{"compound": "film of Cu3Mo on HfO2, with 7 interfacial O atoms per nm²", "method": "ML-DFT (r2SCAN)", "remark": "a learned potential made the glass", "unrelaxed work of separation [J/m²]": 2.9}
{"compound": "crystalline WZr on amorphous Al2O3 with 4.5 O/nm² between them", "method": "ML-DFT (r2SCAN)", "remark": "a learned potential made the glass", "unrelaxed work of separation [J/m²]": 2.9}
{"compound": "film of Au3Pd on Al2O3", "method": "ML-DFT (r2SCAN)", "remark": "a learned potential made the glass", "unrelaxed work of separation [J/m²]": 0.6}
{"compound": "film of crystalline MoVN2 on Al2O3, with 2 interfacial O atoms per nm²", "method": "ML-DFT (r2SCAN)", "remark": "a learned potential made the glass", "unrelaxed work of separation [J/m²]": 2.4}
{"compound": "film of La3Mn on Al2O3", "method": "ML-DFT (r2SCAN)", "remark": "a learned potential made the glass", "unrelaxed work of separation [J/m²]": 3.0}
{"compound": "film of Nb3Zr on HfO2, with 2 interfacial O atoms per nm²", "method": "ML-DFT (r2SCAN)", "remark": "a learned potential made the glass", "unrelaxed work of separation [J/m²]": 3.3}
{"compound": "crystalline WZrC2 on amorphous HfO2 with 7 O/nm² between them", "method": "ML-DFT (r2SCAN)", "remark": "a learned potential made the glass", "unrelaxed work of separation [J/m²]": 2.5}
{"compound": "MnSi3 on amorphous Al2O3 with 2 O/nm² between them", "method": "ML-DFT (r2SCAN)", "remark": "a learned potential made the glass", "unrelaxed work of separation [J/m²]": 1.9}
{"compound": "film of BiCa on Al2O3", "method": "ML-DFT (r2SCAN)", "remark": "a learned potential made the glass", "unrelaxed work of separation [J/m²]": 1.6}
{"compound": "film of Mg3Au on HfO2", "method": "ML-DFT (r2SCAN)", "remark": "a learned potential made the glass", "unrelaxed work of separation [J/m²]": 2.0}
{"compound": "Y3Ga on amorphous Al2O3 with 2 O/nm² between them", "method": "ML-DFT (r2SCAN)", "remark": "a learned potential made the glass", "unrelaxed work of separation [J/m²]": 3.7}
{"compound": "film of Zr3Pt on Al2O3", "method": "ML-DFT (r2SCAN)", "remark": "a learned potential made the glass", "unrelaxed work of separation [J/m²]": 3.4}
{"compound": "film of ScTi on SiO2", "method": "ML-DFT (r2SCAN)", "remark": "a learned potential made the glass", "unrelaxed work of separation [J/m²]": 3.6}
{"compound": "film of La3Ir on HfSiO4", "method": "ML-DFT (r2SCAN)", "remark": "a learned potential made the glass", "unrelaxed work of separation [J/m²]": 2.4}
{"compound": "film of largely disordered Al3Ru on HfO2", "method": "ML-DFT (r2SCAN)", "remark": "a learned potential made the glass", "unrelaxed work of separation [J/m²]": 2.5}
{"compound": "film of ReTc on Al2O3, with 2 interfacial O atoms per nm²", "method": "ML-DFT (r2SCAN)", "remark": "a learned potential made the glass", "unrelaxed work of separation [J/m²]": 2.0}